Machine-learning estimates for possibly hypothetical materials

We ran ML-r²SCAN with HSE06 band edges on a native Fe interstitial (Feᵢ) in Fe₂BeO₄ (I4̄2d) (remark: further charges may be stable) and found that its transition level above valence band (+1/0) is 3.5 eV. We ran ML-HSE06 on F at the O position (FO) in TiSnO₄ (Cm) (remark: further charges may be stable) and found that its transition level above valence band (+1/0) is 3.1 eV.